Surrogate-model predictions

cassiterite (tin(IV) oxide), Ag_Sn-Ag_Sn complex
functional: estimated HSE06
remark: shallow levels aren't counted
transition level ε(-/2-) measured from the VBM: 1.42 eV

alpha-aluminum(III) oxide, K_i-Sn_Al complex
functional: ML-estimated HSE06
remark: shallow levels aren't counted
transition level ε(2+/0) measured from the VBM: 5.24 eV

polar orthorhombic hafnium(IV) oxide in Pca21, O_i-Y_Hf complex
functional: surrogate HSE06
remark: shallow levels aren't counted
transition level ε(+/-) measured from the VBM: 1.15 eV

diamond cubic elemental silicon in Fd-3m, Fe_i-Sb_Si complex
functional: estimated HSE06
remark: shallow levels aren't counted
transition level ε(2+/+) measured from the VBM: 0.34 eV

monoclinic gallium sesquioxide, Ga_i-Mo_Ga complex
functional: ML-predicted HSE06
remark: shallow levels aren't counted
transition level ε(+/-) measured from the VBM: 4.15 eV

cubic diamond (carbon), substitutional vanadium next to substitutional Sn
functional: estimated HSE06
remark: shallow levels aren't counted
transition level ε(+/0) measured from the VBM: 2.69 eV

hafnium zirconate in Pc, Y_Hf-Hf_O complex, an ordered alloy
functional: estimated HSE06
remark: shallow levels aren't counted
transition level ε(2-/3-) measured from the VBM: 5.18 eV

m-zirconium(IV) oxide, Y_Zr-S_O complex
functional: estimated HSE06
remark: shallow levels aren't counted
transition level ε(3+/+) measured from the VBM: 1.62 eV

alpha-quartz germanium(IV) oxide, Ga_O-Fe_Ge complex
functional: ML-HSE06
remark: shallow levels aren't counted
transition level ε(4+/3+) measured from the VBM: 0.19 eV